SrCuO2 (space group C2/m, monoclinic) / ML-r²SCAN shifted to the HSE06 gap / Vd 14.1
strontium orthosilicate (Sr2SiO4) (space group P21/m, monoclinic) / ML-r²SCAN shifted to the HSE06 gap / Vd 60.3
Lu(TeO3)F (space group P21/m, monoclinic) / ML-r²SCAN shifted to the HSE06 gap / Vd 31.6
Y3Gd5O12 (space group I212121, orthorhombic) / ML-r²SCAN shifted to the HSE06 gap / Vd 42.4